## P2Pt3S8(0001) slab [P-3m1]
ML-r2SCAN+rVV10 results
VBM depth below vacuum: 6.44 eV

## K2Hf3Te7 [P63/m], (0001) surface
ML-r2SCAN+rVV10 results
VBM depth below vacuum: 2.70 eV

## F6GaInNa2(01-12) slab [R3]
ML-PBEsol results
VBM depth below vacuum: 5.69 eV

## Be2CdTe4Zn(102) slab [I-4]
ML-r2SCAN+rVV10 results
VBM depth below vacuum: 5.54 eV

## barium selenide(110) slab [F-43m]
ML-r2SCAN results
VBM depth below vacuum: 4.51 eV

## lanthanum(III) selenide(010) slab [Pnma]
ML-r2SCAN+rVV10 results
VBM depth below vacuum: 5.23 eV

## RbBaAlMoO6 [F-43m], (110) surface
ML-r2SCAN results
VBM depth below vacuum: 5.74 eV

## SiN2O7 [P63/m], (10-10) surface
ML-r2SCAN results
VBM depth below vacuum: 8.61 eV

## Mg2O6SbSc(2-1-16) slab [R-3]
ML-r2SCAN results
VBM depth below vacuum: 5.95 eV

## CdO2Rb2(010) slab [Ibam]
ML-r2SCAN+rVV10 results
VBM depth below vacuum: 2.65 eV

## Nb3PW3I6F18 [C2], (100) surface
ML-r2SCAN+rVV10 results
VBM depth below vacuum: 5.95 eV

## calcium pyrovanadate(20-1) slab [C2/c]
ML-r2SCAN results
VBM depth below vacuum: 7.35 eV

## Cd2SeS [R3m], (11-20) surface
ML-r2SCAN+rVV10 results
VBM depth below vacuum: 6.08 eV

## HLi7N2(10-17) slab [R-3m]
ML-r2SCAN+rVV10 results
VBM depth below vacuum: 2.76 eV

## ordered In0.2Al0.8Sb(001) slab [Imm2]
ML-r2SCAN+rVV10 results
VBM depth below vacuum: 5.06 eV

## Hf3O7(211) slab [I4/mcm]
ML-r2SCAN+rVV10 results
VBM depth below vacuum: 6.47 eV

## KSe3Tl(110) slab [Cmc2_1]
ML-r2SCAN results
VBM depth below vacuum: 4.42 eV

## BeFe4SiTiW(107) slab [I4_1md]
ML-r2SCAN results
VBM depth below vacuum: 4.46 eV

## aluminium phosphate(110) slab [Cmcm]
ML-r2SCAN results
VBM depth below vacuum: 8.56 eV

## CaMo2N2S2(0001) slab [P-3m1]
ML-r2SCAN results
VBM depth below vacuum: 5.43 eV

## AgGaO8Se2(001) slab [C2/m]
ML-r2SCAN results
VBM depth below vacuum: 6.03 eV

## MgO7W2(001) slab [P-1]
ML-r2SCAN+U+rVV10 results
VBM depth below vacuum: 8.39 eV

## Ca3Ga2O14Si4(001) slab [C2]
ML-r2SCAN results
VBM depth below vacuum: 6.52 eV

## ZnAlPSe [Pca21], (010) surface
ML-r2SCAN+rVV10 results
VBM depth below vacuum: 5.82 eV